Properties predicted by machine learning for known or invented materials:

With ML-hybrid DFT (HSE06), we obtain for a (31-1)-oriented monoclinic KBC2O6 surface (No. 5) (from the bulk band edges) an ionisation energy of 8.3 eV.

With ML-r2SCAN+U, we obtain for monoclinic Li2Al3FeF12 (No. 9) a modulus of elasticity in shear of 42 GPa.

Calculations on rutile-type CoF2(100) on top of β-ThCl4(001) with ML-r2SCAN+rVV10 (remark: this method failed a lab check) yield a work of separation per unit area of 0.5 J/m².

Calculations on a (011)-oriented triclinic K3TiFe2Cl12 surface (No. 2) with ML-r2SCAN+U yield a surface energy per unit area of 0.1 J/m².

Calculations on amorphous Si77Mg8Ir8Ti7 oxide with ML-DFT (r2SCAN) (remark: a learned potential made the glass) yield a total dielectric constant (electronic + ionic) of 5.2.

With ML-r2SCAN+U, we obtain for rhombohedral La3CeO6 (No. 148) a modulus of elasticity in shear of 37 GPa.

Calculations on orthorhombic CaBe4CN2 (No. 38) with ML-DFT (r2SCAN) yield a high-frequency dielectric constant ε∞ (r2SCAN) of 5.6.

Calculations on monoclinic Hf4Ba2O (No. 12) with ML-DFT (r2SCAN) yield a K0 of 46 GPa.

With ML-DFT (r2SCAN), we obtain for tetragonal Zr8Pt3Ag (No. 123) a bare plasma frequency ωpl of 3.8 eV.

With an ML model of the study of a defect (r2SCAN+rVV10, against HSE06's band edges), we obtain for the point defect H(i) in rhombohedral Ca2MgSnTe4 (No. 166) (remark: further charges may be stable) a defect formation enthalpy at mid-gap EF under the growth conditions most favourable to the defect of 1.5 eV.

Calculations on orthorhombic Rb2VCl3F (No. 71) with ML-r2SCAN+U yield a formation energy per atom of -2.3 eV/atom.

Calculations on the point defect La(Nb) in monoclinic RbFeNbSe3 (No. 11) with ML-r2SCAN+rVV10 with HSE06 band edges (remark: further charges may be stable) yield a (+1/0) thermodynamic transition level above the valence band edge of 0.2 eV.

Calculations on the Zn0.5Cd0.5Se–GaAs heterointerface grown on InP(001) with ML-HSE06 + spin-orbit coupling (remark: this method failed a lab check) yield an electron barrier from Zn0.5Cd0.5Se into GaAs of 0.0 eV.

With ML-HSE06 on a learned potential's paths, we obtain for interstitial Cs diffusion in trigonal Cs14Mn2O9 (No. 147) (ion charge: 1, path: the easiest) an Em of 0.4 eV.

With ML-DFT (r2SCAN), we obtain for SrAg2ZnSn (Imm2) a bare plasma frequency ωpl of 4.9 eV.

With ML-hybrid DFT (HSE06), we obtain for the point defect Ga(i) in trigonal GaGeP (No. 156) (remark: further charges may be stable) a (+1/0) thermodynamic transition level above the valence band edge of 1.3 eV.